ML-HSE06 hybrid DFT predicts that the (20-1) ordered CsSr0.5Ca0.5I3 surface (P21/c) (from the bulk band edges) has an E_vac − E_VBM of 6.66 eV.

ML-HSE06 hybrid DFT predicts that the (11-22) Cs6MoP4 surface (P63mc) (from the bulk band edges) has an E_vac − E_VBM of 2.06 eV.

ML-r2SCAN meta-GGA gives the (10-10) surface of Er2O2Se (P-3m1) (from the bulk band edges) (remark: 4f levels left out) an E_vac − E_VBM of 5.88 eV.

ML-r²SCAN+rVV10 predicts that the (201) ordered AlSBr0.5Cl0.5 surface (Cm) (from the bulk band edges) has an E_vac − E_VBM of 7.45 eV.